Machine-learning estimates, not calculations

At the estimated r2SCAN+rVV10 level, a Cr2AlC(0001)/CaI2(0001) stack (remark: this method failed a lab check: work of separation) shows a work of separation of 0.23 J/m². At the estimated r2SCAN+rVV10 level, a β-W(100)/Ca2Ta2O7(100) stack (remark: this method failed a lab check: work of separation) shows a work of separation of 2.3 J/m². According to estimated r2SCAN+rVV10, I4/mmm Bi2O2Se(103) on Pm-3m RbGeI3(110) has a work of separation of 0.23 J/m². At the estimated r2SCAN+rVV10 level, a Hf2Ge(112)/ZrTe(10-10) stack shows a work of separation of 1.42 J/m². According to estimated r2SCAN+rVV10, a Cu3TaSe4(100)/NdN(100) stack has a work of separation of 1.15 J/m². According to estimated r2SCAN+rVV10, I222 Ag2BaSnS4(001) on Pnnm RuSb2(010) has a work of separation of 0.57 J/m². At the estimated r2SCAN+rVV10 level, an Al(100)/Pd(100) stack shows a work of separation of 5.6 J/m². At the estimated r2SCAN+rVV10 level, C2/c Ta6S(001) on P-1 HfZrO4(101) [baddeleyite (-101)] (remark: this method failed a lab check: work of separation) shows a work of separation of 2.48 J/m². At the estimated r2SCAN+rVV10 level, a La10Si8O3(10-10)/LaRh(111) stack shows a work of separation of 1.94 J/m². According to estimated r2SCAN+rVV10, Im-3m V(111) on P63/mcm Zr5Al3C(0001) has a work of separation of 4.4 J/m². According to estimated r2SCAN+rVV10, an InP(110)/BaMg2Bi2(0001) stack has a work of separation of 0.84 J/m². At the estimated r2SCAN+rVV10 level, Pm-3m ScAl3(100) on Fm-3m Xe(100) (remark: this method failed a lab check: work of separation) shows a work of separation of 0.17 J/m². According to estimated r2SCAN+rVV10, an YAg(100)/Si(100) stack (remark: this method failed a lab check: work of separation) has a work of separation of 2.71 J/m². At the estimated r2SCAN+rVV10 level, an YB2(10-11)/In(001) stack shows a work of separation of 1.84 J/m². According to estimated r2SCAN+rVV10, an Y(0001)/Al-terminated Ta2AlC(0001) stack (remark: this method has passed no lab check, and failed one on pairs that react) has a work of separation of 2.96 J/m². At the estimated r2SCAN+rVV10 level, R-3m Bi(0001) on P21/m HfTe3(001) shows a work of separation of 0.43 J/m². At the estimated r2SCAN+rVV10 level, a Pt3Ge(101)/LaPt2(111) stack shows a work of separation of 3.67 J/m². According to estimated r2SCAN+rVV10, Fm-3m CoSi2(111) on R-3m Sb(0001) has a work of separation of 0.82 J/m². According to estimated r2SCAN+rVV10, a MoC(10-10)/Sc2C(0001) stack has a work of separation of 4.91 J/m². According to estimated r2SCAN+rVV10, a V3Sb(111)/Pt(111) stack has a work of separation of 5.11 J/m². At the estimated r2SCAN+rVV10 level, a ScPdSb(110)/RbSmO2(10-14) stack shows a work of separation of 0.98 J/m². According to estimated r2SCAN+rVV10, Fm-3m Au(100) on P-6m2 WC(11-20) has a work of separation of 3.28 J/m². At the estimated r2SCAN+rVV10 level, I4/m Nb5Se4(100) on I4/mcm Mo5Ge3(110) shows a work of separation of 1.59 J/m². At the estimated r2SCAN+rVV10 level, an In2S3(001)/TiO2(112) [I4_1/amd] stack shows a work of separation of 0.65 J/m².